1. Ba3P4O (space group P21/c): ML-r²SCAN+rVV10 distance to the next conduction band 0.04 eV
2. Mo2Ga3Al3Sc4Hf4 (space group C2/m): ML-r2SCAN states at Fermi level 0.61 per eV per atom
3. SnAu2Sb (space group P4/mmm): ML-r2SCAN universal anisotropy index 6.8
4. Al4Dy2Ca3O12 (space group Cmcm), at 300 K: ML-r2SCAN lattice thermal conductivity (c) 2.48 W/(m K)
5. Fe2RbTe3(130) (space group Cmcm), from the bulk band edges: ML-r²SCAN+rVV10 electron affinity 3.88 eV
6. Ta3B4/InGaAs2(001) interface: ML-r²SCAN with HSE06 band edges (remark: this method failed a lab check) hole barrier 0.54 eV
7. glassy Si29.6Mg5.2B2.2O53.5N9.4: ML-r²SCAN with HSE06's shift (remark: a learned potential made the glass; this method failed a lab check) refractive index at 633 nm 1.575
8. Sr3SiO (space group Imma), chlorine substituting for oxygen, in the growth that favours it most: ML-r²SCAN with HSE06 band edges (remark: further charges may be stable) formation energy with Fermi level at valence band top (charge 0) 1.87 eV
9. W3SnTi6ZrC9 (space group Pm): ML-r2SCAN resistivity times mean free path along best axis 15.9 ×10⁻¹⁶ Ω m²
10. YWN3 (space group R3c): ML-r2SCAN Debye temperature of the mean phonon frequency 712 K
11. TeO2 (space group Pnna), (010) surface, from the bulk band edges: ML-HSE06 electron affinity 3.18 eV
12. PdRuTiSc (space group F-43m): ML-r2SCAN permittivity at 633 nm (ε2) 17.6
13. trigonal tin disulfide (0001)/hexagonal potassium antimonide (0001) heterostructure: ML-r²SCAN+rVV10 with HSE06 band edges conduction offset (film less substrate) -0.23 eV
14. Tl2GeZrTe4 (space group C2/c): ML-r²SCAN+rVV10 predicted least direct gap slope with log volume 2.53 eV
15. Bi5MgBa8 (space group I-4): ML-r²SCAN+rVV10 shifted to the HSE06 gap birefringence at 589 nm 0.32
16. La2ClO2F (space group R-3m): ML-r²SCAN+rVV10 vibrational free energy (200 K) 27.6 meV/atom
17. PaLiO3 (space group R-3), oxygen self-interstitial, in the growth that favours it most: ML-r²SCAN with HSE06 band edges (remark: further charges may be stable) formation energy with Fermi level at valence band top (charge +2) 0.60 eV
18. Ag2Ca2Si3 (space group C2/m): ML-r2SCAN resistivity times mean free path along worst axis 34.5 ×10⁻¹⁶ Ω m²
19. PtIrRaO6 (space group P312): ML-r²SCAN shifted to the HSE06 gap onset of direct absorption at 10 per μm 1.77 eV
20. chlorapatite (Ca5P3O12Cl) (space group P63/m): ML-r2SCAN hole density of states mass 6.7 m_e
21. Mg4As2Se (space group Fd-3m): ML-r2SCAN r2SCAN gap without the coupling 1.86 eV
22. Sn2ZnF6 (space group R-3c): ML-r²SCAN shifted to the HSE06 gap efficiency of an ideal solar cell 0.5 μm thick by direct absorption 0.0 %
23. Pt3PdY4Si4 (space group P-6m2): ML-r2SCAN cohesive energy 5.91 eV/atom
24. Na2CdGeS4 (space group Pmn21): ML-r2SCAN transverse sound speed 1.91 km/s